ML estimates for real and hypothetical materials (not first-principles results).

When NaSH (space group P21/m) is calculated with ML-r2SCAN+rVV10, the Debye temperature from the first moment of the phonon density of states is 900 K.
We ran ML-HSE06 on BaTe3 (space group P-421m) and found that its optical index n is 3.20.
When PdAlF5 (space group Cmcm) is calculated with ML-r2SCAN+U, the C12 is 35 GPa.
When GaIrS3 (space group C2/c) is calculated with ML-r²SCAN, the hole density-of-states effective mass is 1.99 m0.